orthorhombic Tl2BeGeTe4 in Pmmn, No. 59
functional: ML-r2SCAN+rVV10
bulk modulus: 25.5 GPa

rhombohedral RaIn2N8 in R-3, No. 148
functional: ML-r²SCAN
remark: without LO-TO splitting
highest zone-center phonon: 1893 cm⁻¹

film of Cu3Al(100) on CoGa(111)
functional: ML-r2SCAN+rVV10
remark: this method failed a lab check
work of separation: 3.60 J/m²

Bi0.5La0.5GaO3/BaSn0.75Hf0.25O3 heterojunction, strained to Ca0.5Pb0.5Zr0.5Hf0.5O3 (001)
functional: an ML model of a dielectric-dependent hybrid with spin–orbit coupling
remark: this method failed a lab check
electron barrier from the first layer into the second: -0.36 eV

ZrRu2 on InAlAs2(001)
functional: ML-r²SCAN
interface energy: 0.37 J/m²

Ga0.125In0.875P/Zn0.8125Cd0.125Mg0.0625S0.125Se0.875 heterojunction, strained to GaAs (001)
functional: ML-HSE06 with spin–orbit coupling
remark: this method failed a lab check
hole barrier from the first layer into the second: 0.61 eV

Sc5Si3 on ZnSe(001)
functional: ML-r2SCAN with HSE06 band edges
remark: this method failed a lab check
electron barrier: 0.66 eV

tetragonal Th2Pa9Ga2Si8 in P4/mbm, No. 127
functional: ML-r²SCAN
predicted band gap: 0.00 eV

tetragonal Ag2MgPbS4 in I-4, No. 82
functional: ML-DD-RSH-CAM with spin-orbit coupling
predicted band gap: 1.50 eV

cubic YCr in Pm-3m, No. 221
functional: ML-r²SCAN
shear modulus: 31.5 GPa

HfGa3 on BAs(110)
functional: ML-r²SCAN
interface energy: 1.22 J/m²

SrCa2SnO5 in Amm2
functional: ML-r²SCAN
shear modulus: 61 GPa